Surrogate-model predictions

film of OsAl₂(001) [I4/mmm] on SmSI(0001) [R3̄m]
functional: ML-predicted r2SCAN+rVV10
ideal work of separation: 0.4 J/m^2

W(110) deposited on VC(001)
functional: ML-predicted r2SCAN+rVV10
remark: this method has passed no lab check, and failed one on pairs that react
ideal work of separation: 4.3 J/m^2

Al(001) deposited on TiO2-terminated SrTiO₃(001)
functional: ML-predicted r2SCAN+rVV10
remark: this method failed a lab check: a work of adhesion's change between two substrates
ideal work of separation: 1.2 J/m^2

film of Pd₄Se(001) [P4̄2₁c] on LaAlO₃(011̄2) [R3̄c]
functional: ML-predicted r2SCAN+rVV10
remark: this method failed a lab check: work of separation
ideal work of separation: 1.8 J/m^2

film of Co₂AlSi₂(011̄1) [P3̄m1] on ZnGeAs₂(110) [I4̄2d]
functional: ML-predicted r2SCAN+rVV10
remark: this method failed a lab check: work of separation
ideal work of separation: 1.6 J/m^2

film of Nb₂AlC(0001) [P6₃/mmc] on Li₃Sb(111) [Fm3̄m]
functional: ML-predicted r2SCAN+rVV10
remark: this method failed a lab check: work of separation
ideal work of separation: 1.7 J/m^2